Values estimated by a neural network for known or invented materials (not calculations).

Calculations on Er3Zn6FeGe7 [P222] with ML-r²SCAN (remark: 4f moments left out) yield an energy of the lowest non-ferromagnetic order relative to the ferromagnetic state of -47 meV per magnetic atom.